# ML estimates for materials that may not exist (not simulated directly)

ML-r²SCAN predicts that Sc5AsSe4 [I4/m] has a universal anisotropy index of 0.91.